## InAlP (In fraction 0.3125)/SiGe (Ge fraction 0.75) (substrate: GaAs(001))
ML-HSE06 + spin-orbit coupling results
remark: this method failed a lab check
hole barrier from the first layer into the second: -1.19 eV

## Cs3Al15SbAs9Se12 in P1, Se vacancy
ML-DD-RSH-CAM results
remark: further charges may be stable
transition level above valence band (+1/0): 1.20 eV

## 1L arsenene in contact with Mo(111)
ML-r²SCAN+rVV10 with HSE06 band edges results
remark: this method failed a lab check
electron barrier: 1.10 eV

## Na3Ca2PaS6 in C2/m, #12
ML-DFT (r2SCAN) results
electronic permittivity by r2SCAN: 4.50

## Ni4PdPt in C2/m, #12
ML-DFT (r2SCAN) results
shear modulus: 85 GPa

## ScAg2Au8 in Cm, #8
ML-DFT (r2SCAN) results
shear modulus: 30.1 GPa

## La2(CN2)3 in R-3c, #167
ML-DFT (r2SCAN) results
bulk modulus: 64 GPa

## HgZnS (Hg fraction 0.5625)/ZnCdS (Zn fraction 0.5625) (substrate: Ge(110))
ML-HSE06 + spin-orbit coupling results
remark: this method failed a lab check
electron barrier from the first layer into the second: 0.78 eV

## GaZr6N3 in P21/m, #11, (10-1)-oriented surface
ML-DFT (r2SCAN) results
surface energy: 1.72 J/m2

## monolayer MoTe2 on Ni(100)
ML-r²SCAN+rVV10 with HSE06 band edges results
remark: this method failed a lab check
electron barrier: 0.71 eV

## K5Al3Fe2F30 in Ama2
ML-r²SCAN+rVV10 results
shear modulus: 10.8 GPa

## SrNiTl in C2/m, #12
ML-DFT (r2SCAN) results
predicted band gap: 0.00 eV

## DyWO3(OH)3 in P63, #173
ML-r²SCAN+rVV10 results
formation energy: -2.23 eV/atom

## GaFeTe2Br2 in R3c, #161, sulfur incorporated on the tellurium sublattice, growth conditions most conducive to defect formation
ML-r²SCAN+rVV10 with HSE06 band edges results
remark: further charges may be stable
formation energy with Fermi level in mid gap: 0.17 eV

## C12H17AlK4O18 in P-1, #2, oxygen vacancy (V_O) diffusion, ion charge: -2, path: the easiest
ML-HSE06 on a learned potential's paths results
migration barrier: 0.89 eV

## InTe4As7S8 in P2/c, #13
ML-hybrid DFT (HSE06) results
predicted band gap: 0.86 eV

## SrAgP in P63/mmc, #194, temperature: 300
ML-r²SCAN+rVV10 results
mean lattice thermal conductivity with one isotope of each element at 300 K by the Boltzmann equation in r2SCAN: 4.1 W/(m K)

## H26C31N3ClO9 in P-1, #2, (010)-oriented surface, from the bulk band edges
ML-r²SCAN+rVV10 results
ionization potential: 5.35 eV

## Ni(001) bonded to CaMoO4(112)
ML-r²SCAN+rVV10 with HSE06 band edges results
electron barrier: 0.74 eV

## NdEr3S6 in P21/m, #11, nitrogen incorporated on the sulfur sublattice
ML-hybrid DFT (HSE06) results
remark: further charges may be stable; 4f levels left out
transition level above valence band (0/-1): 0.32 eV

## La3AlO6 in Cmc21, #36, silicon incorporated on the aluminum sublattice
ML-DD-RSH-CAM results
remark: further charges may be stable
transition level above valence band (+1/0): 6.26 eV

## Ta3Pt on amorphous HfO2
ML-DFT (r2SCAN) results
remark: a learned potential made the glass; this method failed a lab check
effective work function: 3.80 eV

## Cs2ThTe3 in C2/m, #12
ML-r²SCAN+rVV10 results
bulk modulus: 22.8 GPa

## Ti with Ru in solid solution (750 K)
ML-DFT (r2SCAN) results
free energy of segregation to grain boundaries: -0.53 eV